Q: What does ML-HSE give for Mn$_2$O(AsO$_4$) (space group C2/c, monoclinic)?
A: The estimated band gap is 1.78 eV.

Q: What does ML-DD-RSH-CAM with spin-orbit coupling give for Pb2CdCrO6 (space group C2/c)?
A: The estimated band gap is 3.27 eV.

Task: estimate the ML-HSE result for Sr$_3$CdO$_4$ (space group Imm2, orthorhombic).
Answer: estimated band gap 2.67 eV

Task: estimate the ML-HSE result for Mg$_2$HgCd$_2$Se$_5$ (space group Cm, monoclinic).
Answer: estimated band gap 1.72 eV

Q: What does ML-HSE give for Sr$_2$AlTeSe$_5$ (space group Cmcm, orthorhombic)?
A: The estimated band gap is 0.00 eV.

Task: estimate the ML-DD-r²SCANH with spin-orbit coupling result for Lu2Sc3AlWN8 (space group Pmmm).
Answer: estimated band gap 1.13 eV

Task: estimate the ML-GW (G0W0@r²SCAN) result for P$_6$H$_{11}$F$_3$O$_2$ (space group P2$_1$, monoclinic).
Answer: estimated band gap 6.99 eV

Q: What does ML-HSE give for RbTlCr2O8 (space group P-3)?
A: The estimated band gap is 3.51 eV.